# Neural-network predictions for possibly hypothetical materials (not simulated directly)

When Tl2MnAl3S8 (space group R-3m, #166) is calculated with ML-r2SCAN meta-GGA, the widest phonon gap is 7 cm-1.
We ran ML-r2SCAN meta-GGA on BaSnSeO6 (space group P312, #149) and found that its widest phonon gap is 52 cm-1.
We ran ML-r2SCAN+U on La2DySbO6 (space group P21/c, #14) and found that its widest phonon gap is 23 cm-1.
When rubidium orthosilicate (Rb4SiO4) (space group C2/c, #15) is calculated with ML-r2SCAN meta-GGA, the widest phonon gap is 253 cm-1.
We ran ML-r2SCAN meta-GGA on Mg2AlO4 (space group Cmce, #64) and found that its widest phonon gap is 20 cm-1.
When KAu3S2 (space group C2/m, #12) is calculated with ML-r2SCAN meta-GGA, the widest phonon gap is 67 cm-1.
When Bi2Ge4O11 (space group C2/c, #15) is calculated with ML-r2SCAN meta-GGA, the widest phonon gap is 77 cm-1.
When ZnC3S3 (space group R-3m, #166) is calculated with ML-r2SCAN+rVV10, the widest phonon gap is 527 cm-1.
When Pr2Mg2Cd (space group Cmmm) is calculated with ML-r2SCAN meta-GGA, the widest phonon gap is 19 cm-1.
We ran ML-r2SCAN+U on Y2ZnMnO6 (space group P21/c, #14) and found that its widest phonon gap is 13 cm-1.
We ran ML-r2SCAN meta-GGA on Mg2CrAl3S8 (space group Pmna, #53) and found that its widest phonon gap is 0 cm-1.
We ran ML-r2SCAN+rVV10 on BiAuSe2 (space group R-3m, #166) and found that its widest phonon gap is 35 cm-1.